K3NpSb2Te6 (No. 12); ML-DFT-r2SCAN; ion-clamped dielectric constant (r²SCAN): 9.4
Ba2LaSbO6 (No. 225); ML-DFT-HSE06; optical dielectric constant: 3.82
Y4Mg3Sb2F36 (No. 2); ML-r²SCAN and r²SCAN+rVV10; optical dielectric constant: 2.10
K8Ca3Tl4Br18 (No. 223); ML-r²SCAN and r²SCAN+rVV10; optical dielectric constant: 2.97
CsKTi2Sb2O8 (No. 164); ML-DFT-r2SCAN; optical dielectric constant: 3.31
BiZn6IO12 (Pa-3); ML-DFT-r2SCAN; optical dielectric constant: 5.25
Co2TeO3 (No. 2); ML-r²SCAN+U and HSE06; optical dielectric constant: 5.19
BaTeF6 (No. 43); ML-DFT-r2SCAN; optical dielectric constant: 2.41
ZnGdBi3O8 (No. 9); ML-DFT-HSE06; optical dielectric constant: 5.32
copper metavanadate (CuV2O6) (No. 15); ML-r²SCAN and HSE06; optical dielectric constant: 3.91
Na2NiAlF7 (No. 74); ML-r²SCAN+U and HSE06; optical dielectric constant: 1.94
Ca2ZrThO6 (Fm-3m); ML-DFT-r2SCAN; optical dielectric constant: 4.08
BiNb3(PO4)6 (No. 146); ML-DFT-r2SCAN; optical dielectric constant: 3.35
Fr3SnCl7 (P4/mbm); ML-DFT-HSE06; optical dielectric constant: 2.79
SiAsSe (Pnna); ML-r²SCAN and r²SCAN+rVV10; optical dielectric constant: 7.67
LaInTi2Sb2O12 (No. 13); ML-DFT-r2SCAN; ion-clamped dielectric constant (r²SCAN): 4.54
BaAg2SiSe3S (P1); ML-r²SCAN and r²SCAN+rVV10; optical dielectric constant: 6.35
Ca2LaAgS4 (No. 10); ML-DFT-r2SCAN; ion-clamped dielectric constant (r²SCAN): 5.73
Rb2YMg2VCl12 (No. 5); ML-r²SCAN+U+rVV10 and HSE06; optical dielectric constant: 2.61
LiHgI3 (No. 36); ML-DFT-r2SCAN; ion-clamped dielectric constant (r²SCAN): 4.64
CsAl2GaS6 (P21/c); ML-DFT-r2SCAN; ion-clamped dielectric constant (r²SCAN): 3.98
GaAlTe2 (No. 187); ML-r²SCAN and r²SCAN+rVV10; optical dielectric constant: 7.79
LaSc(BH4)6 (No. 155); ML-DFT-r2SCAN; ion-clamped dielectric constant (r²SCAN): 2.71
Ba3PbSn4O12 (R3m); ML-HSE06, on the structure from r²SCAN+U; optical dielectric constant: 4.38
Hf3GeO8 (No. 21); ML-r²SCANh; optical dielectric constant: 3.97
BaLa2S2F4 (No. 139); ML-DFT-r2SCAN; optical dielectric constant: 4.20
Ca2YWO6 (P21/c); ML-DFT-HSE06; optical dielectric constant: 4.28
Na3LiIn6Ag2S12 (No. 5); ML-DFT-r2SCAN; ion-clamped dielectric constant (r²SCAN): 5.19
Na8Zr3SiO12 (No. 29); ML-DFT-r2SCAN; ion-clamped dielectric constant (r²SCAN): 3.04
CdMn2WO6 (No. 146); ML-DFT-HSE06; optical dielectric constant: 4.76
Ba2HgTeO6 (No. 25); ML-DFT-r2SCAN; optical dielectric constant: 4.42
Ac4MgS7 (Cm); ML-DFT-r2SCAN; optical dielectric constant: 5.75